At the ML-DFT-r2SCAN level, Co2Ga5MnPt6Sb [#123] shows an Im(ε) at 633 nm of 18.